Approximate values from a learned model for possibly hypothetical materials

Within ML-r2SCAN meta-GGA, SrSbF₅ (Pbcm) (at 300 K) is found to have a phonon frequency at which cumulative κ_lat reaches 50% of the total of 43.5 cm^-1.

LiIBr₄ (C2/c) was studied in ML-r2SCAN+rVV10 shifted to the HSE06 gap, where its energy at which direct absorption first reaches 10 per micrometre equals 2.90 eV.

Within ML-r2SCANh, In₃ScAc₂O₉ (P4/nbm) is found to have an estimated Eg (direct) of 3.41 eV.

Within ML-r2SCAN+SOC, ZrNa₂Se₂S (I-4m2) is found to have a conduction-band spin-splitting coefficient α of 0.0757 eV Å.